Estimated by a model fitted to DFT

Calculations on delafossite PtCoO₂ (0001)/orthorhombic SrCaGe (001) with ML-r2SCAN+rVV10 (remark: this method failed a lab check: work of separation) yield a separation work of 3.67 J/m2. With ML-r2SCAN+rVV10, we obtain for monoclinic CoGe (110)/hexagonal Re (101̄1) a separation work of 4.48 J/m2. With ML-r2SCAN+rVV10, we obtain for tetragonal CoPt (101)/monoclinic InTaO₄ (010) (remark: this method failed a lab check: work of separation) a separation work of 1.4 J/m2. With ML-r2SCAN+rVV10, we obtain for P3221 SiO2(10-11) on R-3m NaYS2(10-11) a separation work of 1.31 J/m2. Calculations on Pm-3m Ti3InN(100) on Im-3m Nb(100) with ML-r2SCAN+rVV10 yield a separation work of 3.93 J/m2. Calculations on rhombohedral SrSn₂As₂ (0001)/monoclinic LuNbO₄ (221̄) with ML-r2SCAN+rVV10 (remark: this method failed a lab check: work of separation) yield a separation work of 0.46 J/m2. With ML-r2SCAN+rVV10, we obtain for orthorhombic NiGe (011)/cubic ZrRu (100) a separation work of 3.8 J/m2. With ML-r2SCAN+rVV10, we obtain for tetragonal Ti₃Ge (110)/CsCl-type TbZn (100) a separation work of 3.16 J/m2. With ML-r2SCAN+rVV10, we obtain for Ni (001)/MgO (110) (remark: this method failed a lab check: a work of adhesion's change between two substrates) an ideal work of separation (W_sep) of 2.36 J/m2. Calculations on WC-type MoP (101̄0)/tetragonal NbPd₃ (001) with ML-r2SCAN+rVV10 yield a separation work of 3.87 J/m2. Calculations on rock-salt NdTe (100)/hexagonal Cd (0001) with ML-r2SCAN+rVV10 yield a separation work of 0.88 J/m2. Calculations on γ′-Cu₃Al (100)/trigonal CaI₂ (0001) with ML-r2SCAN+rVV10 (remark: this method failed a lab check: work of separation) yield a separation work of 0.24 J/m2. With ML-r2SCAN+rVV10, we obtain for C15 ZrW₂ (110)/perovskite CaSnO₃ (100) (remark: this method failed a lab check: work of separation) a separation work of 3.68 J/m2. With ML-r2SCAN+rVV10, we obtain for cubic RuAl (100)/tetragonal Hf₃Ge (100) a separation work of 5.9 J/m2. With ML-r2SCAN+rVV10, we obtain for rhombohedral Sr₂NI (112̄0)/rhombohedral CuGaO₂ (011̄2) a separation work of 1.2 J/m2. Calculations on cubic Ir (110)/trigonal ZrS₂ (0001) with ML-r2SCAN+rVV10 (remark: this method failed a lab check: work of separation) yield a separation work of 1.9 J/m2. Calculations on P-4m2 Si3Ge(110) [diamond structure (100)] on Pm-3m SrTiO3(100) with ML-r2SCAN+rVV10 yield a separation work of 1.83 J/m2. Calculations on β′-TaRu (110)/hexagonal Tc (101̄0) with ML-r2SCAN+rVV10 yield a separation work of 5.21 J/m2. With ML-r2SCAN+rVV10, we obtain for η′-Cu₆Sn₅ (110)/cubic Ge (100) (remark: this method failed a lab check: work of separation) a separation work of 1.52 J/m2. With ML-r2SCAN+rVV10, we obtain for Zr (0001)/MoB (110) (remark: this method has passed no lab check, and failed one on pairs that react) an ideal work of separation (W_sep) of 4.38 J/m2. Calculations on tetragonal Ta₂Si (101)/tetragonal Ir₃Si (101) with ML-r2SCAN+rVV10 yield a separation work of 5.23 J/m2. With ML-r2SCAN+rVV10, we obtain for orthorhombic Ru₅Si₃ (010)/scheelite CaWO₄ (001) (remark: this method failed a lab check: work of separation) a separation work of 1 J/m2. With ML-r2SCAN+rVV10, we obtain for Fm-3m TmN(100) on R-3m RbLaO2(10-14) a separation work of 0.68 J/m2. Calculations on orthorhombic BaAg₂ (112)/trigonal HfS₂ (0001) with ML-r2SCAN+rVV10 (remark: this method failed a lab check: work of separation) yield a separation work of 1.07 J/m2.